Properties predicted by machine learning for known or invented materials:

Calculations on lanthanum rhodium telluride (La₂RhTe) (space group P2₁/m, monoclinic) with ML-r2SCAN+rVV10 yield an elastic shear modulus of 23.4 GPa.

Calculations on V_{C} in CH (space group P6₃/mmc, hexagonal) with ML-r²SCAN (remark: further charges may be stable) yield an acceptor ionization energy (0/-) of 3.37 eV.

With ML-r²SCAN, we obtain for the W host with S solute at T = 850 K a grain boundary segregation free energy of -2.88 eV.

With ML-GGA-PBEsol, we obtain for a (0001) slab of titanium manganese antimonide (TiMnSb₂) (space group P-3m1, trigonal) a work function Φ of 3.85 eV.

With ML-r2SCAN+rVV10, we obtain for CuTe2 (space group P-3m1) a plasma frequency of 7.48 eV.

Calculations on a (001) slab of Zr-Co-Be compound ZrCo₂Be₂ (space group C2/m, monoclinic) with an ML model of the study of adsorption in HSE06+D4 (starting from r2SCAN's structures) yield a ΔE_ads of H (HSE06-D4) of -1.01 eV.

With ML-r²SCAN, we obtain for zinc phosphide (Zn₃P₂) (space group Ia-3, cubic) a r2SCAN-calculated ε_inf of 12.3.

With ML-RPBE, we obtain for a (11-1) slab of calcium palladium silicide (CaPd₁₄Si) (space group C2/m, monoclinic) a RPBE adsorption energy of H of -0.52 eV.

With ML-r2SCAN+rVV10 with HSE06 band edges, we obtain for R-3m NaTmS₂(0001) on top of F-43m cadmium sulfide (110) (remark: 4f levels left out) a valence band step from the substrate to the film of 1.28 eV.

Calculations on K0.5Ag0.5TaO3/BaTiO3 on KTa0.5Nb0.5O3(001) with an ML model of a dielectric-dependent hybrid+SOC (remark: this method failed a lab check) yield a conduction band step from the first layer to the second layer of -0.27 eV.

Calculations on Li₅H₁₅Cl₈F₁₂ (space group Cm, monoclinic) with ML-r²SCAN yield an effective mass of holes of 8.4 mₑ.

Calculations on a (100) slab of Ca-Ir-Ga compound CaIrGa₄ (space group Pmma, orthorhombic) with ML-r²SCAN yield a surface energy σ of 1.24 J m-2.

Calculations on the (112) surface of KCuPuS3 (space group Cmcm) (from the bulk band edges) with ML-r²SCAN yield a valence band maximum below the vacuum level of 4.82 eV.

Calculations on the (01-12) surface of Co2Zn2Ge (space group P-3m1) with ML-r²SCAN yield a work function Φ of 4.62 eV.

Calculations on GdO₂Ti (space group P6₃/mmc, hexagonal) with ML-r²SCAN yield an E_form of -2.88 eV/atom.

With ML-r²SCAN, we obtain for the Fe-Ga compound Fe₇Ga₆ (space group R-3m, rhombohedral) (remark: without LO-TO splitting) an ω_max(Γ) of 312 1/cm.